Read every value below as a machine-learned estimate of what the stated method would give, not as a calculation or measurement. Some random noise has been added.

Evaluating the minimum segregation energy (interface minus semiconductor interior, at the most favourable site) for the Sc5Si3 (Mn5Si3 type)/SiGe(001) heterointerface hosting Co at an interstitial site (remark: an idealized interface) with ML-estimated r2SCAN gives -2.2 eV.
The predicted defect-pair binding energy for F occupying one O site adjacent to an interstitial Cu atom in GeO2 (P42/mnm) (remark: all defects neutral), using ML-estimated HSE06, is 0.7 eV.
The ML-estimated HSE06 prediction for the binding energy (cost of moving the two defects far apart, all species neutral) of a single B atom replacing In as a nearest neighbour of Ba at a site normally held by Zn in InGaZnO4 is about 1.39 eV.
The binding energy (cost of moving the two defects far apart, all species neutral) that ML-estimated HSE06 assigns to the 1NN complex of one O atom in place of a host Ge atom with a single Zn atom replacing Ge in Ge (Fd-3m) is 1.6 eV.
Density functional theory with ML-estimated r2SCAN puts the separation energy per unit area (after relaxation, impurity kept on the side that minimizes the energy) for Ag(111) deposited over S at an areal density of 11.7 nm^-2 on C-ended WC(0001) (tungsten carbide structure) (remark: not checked against measurements) at 0.2 J/m².
When Ni on the Zn sublattice with one Te atom in place of a host S atom as its nearest neighbour in zinc-blende ZnS is treated with ML-estimated HSE06, the defect-pair binding energy (all species neutral, positive for attraction) is 0.61 eV.
The predicted segregation energy (energy change on moving the dopant from inside the semiconductor to its most stable interface site) for a substitutional B atom sitting between the Mo film and the SiGe(001) surface (remark: an idealized interface), using ML-estimated r2SCAN, is -1.2 eV.
For the segregation energy per dopant atom for the Ni2Ga3/Si(110) interface with a single Ru interstitial (remark: an idealized interface), the ML-estimated r2SCAN value is -1.92 eV.
Within ML-estimated r2SCAN+rVV10, the work of separation after relaxation for Au(001) on Ru-ended caesium chloride-type RuSi(111) with H at 11.1 atoms per nm² where the two meet (remark: this method has passed no lab check, and failed one on pairs that react) comes to about 1.67 J/m2.
ML-estimated r2SCAN segregation energy per atom (most stable interface position minus a position inside the semiconductor) for P substituting for Si sitting between the Rh2Si (Co2Si type) film and the Si(111) surface (remark: an idealized interface): about -1.0 eV.
Applied to an extra Cu atom between lattice sites sitting between the MoNi3 film and the Ge(111) surface (remark: an idealized interface), ML-estimated r2SCAN gives the minimum segregation energy (interface minus semiconductor interior, at the most favourable site) as -1.8 eV.
At the ML-estimated r2SCAN+rVV10 level, the relaxed work of separation for Cu(111) on trigonal boria-type B2O3(01-11) with S at 0.57 monolayer coverage between them (remark: this method failed a lab check: a work of adhesion's change between two substrates) is 0.5 J/m2.
For a defect pair in CeO2 (Fm-3m) with Ge substituting for Ce next to substitutional Pt on the Ce site, the complex binding energy (sum of the two neutral formation energies minus that of the neutral pair) expected from ML-estimated HSE06 is 0.2 eV.
With exchange and correlation described by ML-estimated r2SCAN, the interfacial work of separation (both surfaces relaxed, impurity retained by the one that binds it more strongly) for an overlayer of CuAu(101) on Nb2C(01-11) (anti-CdI2 structure) with 3.8 atoms/nm² of O at the buried interface (remark: not checked against measurements) is 1.1 J/m².
